ZnNbF6 (P21/c)
functional: ML-r²SCAN + SOC
conduction spin splitting: 0 meV

Cs2KTlCl6 (Fm-3m, cubic)
functional: ML-r²SCAN + SOC
conduction spin splitting: 0 meV